amorphous Si68Sc28Ti4 oxynitride with 28% N
functional: ML-DFT-r2SCAN
remark: a learned potential made the glass
per-atom formation energy: -2.54 eV atom⁻¹

ZrO₂-doped ZnO glass (20 mol% ZrO₂)
functional: ML-r2SCAN+rVV10
remark: a learned potential made the glass
density: 5.52 g/cm3

non-crystalline Mo₄₂B₃₀Ti₂₈
functional: ML-DFT-r2SCAN
remark: a learned potential made the glass
density: 7.22 g/cm3

CaTaO4 in P-1, (100) surface
functional: ML-r2SCAN+rVV10
ionization potential: 6.60 eV

Ag (001)/NaF (110) (rock salt type)
functional: ML-r2SCAN+rVV10 with HSE06 band edges
electron barrier height: 3.65 eV

V₃Ge/4H-SiC (0001̄) interface
functional: ML-r2SCAN with HSE06 band edges
remark: this method failed a lab check
electron barrier height: 1.33 eV

AlCu₂Ni₃(101̄4) surface in P3̄m1
functional: an ML model of the study of adsorption in HSE06 (starting from r2SCAN's structures)
hydrogen adsorption energy calculated with the HSE06 hybrid functional: -0.81 eV

1L MoSe₂ in contact with Pd (100)
functional: ML-r2SCAN+rVV10 with HSE06 band edges
remark: this method failed a lab check
electron barrier height: 0.99 eV

WRhAl5 in P4/mmm
functional: ML-DFT-r2SCAN
B_0: 145 GPa

In₂Ag₂SeS₃ in C2
functional: ML-DFT-r2SCAN
remark: without LO-TO splitting
top zone-centre optical mode: 318 cm^-1

bilayer Pd2Te5
functional: ML-r2SCAN+rVV10
remark: this method failed a lab check
interlayer separation energy: 0.611 J/m^2

ScZr2TaC4 in P2/m, Ta migration by the vacancy mechanism, path: the easiest
functional: ML-r2SCAN on a learned potential's paths
E_mig: 3.79 eV

CdSiAs2 in I-42d, (116) surface
functional: an ML model of the study of adsorption in HSE06 (starting from r2SCAN's structures)
sulfur adsorption energy calculated with the HSE06 hybrid functional: -0.49 eV

InReZr₂ in P4/mmm
functional: ML-DFT-r2SCAN
formation enthalpy: -0.38 eV atom⁻¹

Sr2Rh3CuSn4 in P-4m2
functional: ML-DFT-r2SCAN
ω_p: 4.23 eV

Nb₃TaCs₄O₈F₈ in P2/c
functional: ML-r2SCANh
remark: without LO-TO splitting
top zone-centre optical mode: 946 cm^-1

Sc2CoAlO6 in R-3
functional: ML-r2SCAN+U
high-frequency dielectric constant: 4.92

Mg4As6N12S in I-43m, interstitial S
functional: ML-r2SCAN with HSE06 band edges
remark: further charges may be stable
(+/0) thermodynamic transition level above the valence band edge: 0.94 eV

Al₀.₃₇₅Ga₀.₆₂₅As₀.₉₃₇₅P₀.₀₆₂₅/GaAsSb (43.75% Sb) heterojunction, pseudomorphic on InP(001)
functional: ML-HSE06 with spin–orbit coupling
remark: this method failed a lab check
valence band lineup (first layer measured from the second layer): -0.40 eV

β-Al₀.₂₅In₀.₅Ga₁.₂₅O₃/β-Ga₂O₃ heterojunction, pseudomorphic on β-In₀.₅Ga₁.₅O₃(001)
functional: an ML model of a dielectric-dependent hybrid with spin–orbit coupling
remark: this method failed a lab check
conduction band lineup (second layer measured from the first layer): 0.01 eV

P₄₅Se₃₃Si₁₅Sb₇ glass
functional: ML-r2SCAN with HSE06's shift
remark: a learned potential made the glass; this method failed a lab check
estimated optical band gap E_g from the Tauc plot: 1.37 eV

Cu3Au(111) on ZrSiO4(101) (zircon structure)
functional: ML-r2SCAN+rVV10 with HSE06 band edges
electron barrier height: 3.22 eV

C₁₂H₂₈N₆FeS₂ in P1̄
functional: ML-r2SCAN+rVV10
hole eff. mass: 26.1 mₑ

Li₄ZrO₄ (lithium orthozirconate) in P4₂/n
functional: ML-DFT-HSE06
high-frequency dielectric constant: 2.92

amorphous Sb39Ga6S55
functional: ML-r2SCAN+rVV10
remark: a learned potential made the glass
density: 4.17 g/cm3

MgPd2Zn2 in C2/m
functional: ML-DFT-r2SCAN
ω_p: 6.83 eV

Cu8V6O19 in C2
functional: ML-r2SCAN+U
remark: without LO-TO splitting
top zone-centre optical mode: 882 cm^-1

LiMgPO₄ (lithium magnesium phosphate) in P1̄
functional: ML-DFT-r2SCAN
ε_s: 6.38

SiO₂-MgO glass (molar ratio 67:33)
functional: ML-r2SCAN+rVV10
remark: a learned potential made the glass
density: 2.55 g/cm3

LaVO₄ (010) (P2₁/c) covered by Mg (101̄0) (P6₃/mmc)
functional: ML-r2SCAN+rVV10
remark: this method failed a lab check
work of interfacial separation: 0.86 J/m^2

Zn₂Mg₆Ge₃S₁₄ in I4̄
functional: ML-r2SCAN, quasi-harmonic to first order
mean linear thermal expansion coefficient at 300 K from r2SCAN: 6.7 ×10⁻⁶ K⁻¹

SrO (100) (Fm3̄m)/KErTe₂ (101̄4) (R3̄m) stack
functional: ML-r2SCAN+rVV10 with HSE06 band edges
remark: 4f levels left out
valence band lineup (film measured from the substrate): -2.28 eV